Surrogate-model predictions for possibly hypothetical materials (not first-principles results)

At the ML-r²SCAN+rVV10 level, the Mg<sub>5</sub>SeS<sub>4</sub>(010) surface [C2/m] (from the bulk band edges) shows an ionization energy of 5.43 eV.
According to ML-r2SCAN, Al<sub>2</sub>Ni<sub>3</sub>Sc [P-3m1] has an estimated band gap of 0.00 eV.
At the ML-r2SCAN level, Sr<sub>0.61</sub>Ti<sub>0.39</sub>O<sub>0.81</sub>N<sub>0.38</sub> glass (remark: a learned potential made the glass) shows a static dielectric constant of 15.7.
According to ML-r2SCAN, RuAl on c-BN(110) has an interface energy of 3.82 J/m².
According to ML-HSE06+D3, a V<sub>Te</sub><sup>0</sup> center in YGeTe<sub>3</sub> [R-3] (Te-rich) has a formation energy of 2.07 eV.
At the ML-r2SCAN level, In<sub>2</sub>Ga<sub>2</sub>SiSnO<sub>8</sub>F<sub>4</sub> [Pnma] (remark: without LO-TO splitting) shows a highest zone-center phonon of 957 cm⁻¹.
According to ML-HSE06, Cd<sub>2</sub>BaLi<sub>6</sub>O<sub>6</sub> [R-3] has an estimated band gap of 3.92 eV.
At the ML-r²SCAN+rVV10 with HSE06 band edges level, the InGaAs<sub>2</sub> (112) (P-4m2) [zincblende (110)]/BP (110) (F-43m) interface shows a valence offset (film less substrate) of 0.14 eV.